Surrogate-model predictions for possibly hypothetical materials

Crystal	Theory	Remark	ΦBn [eV]
TiSb2 on diamond(111)	ML-r2SCAN with HSE06 band edges	this method failed a lab check	3.93
titanium aluminum carbide 312 deposited on diamond (001)	ML-r2SCAN with HSE06 band edges	this method failed a lab check	3.98
YNi3 deposited on silicon (111)	ML-r2SCAN with HSE06 band edges	this method failed a lab check	0.39
MgB2 on diamond(110)	ML-r2SCAN with HSE06 band edges	this method failed a lab check	4.42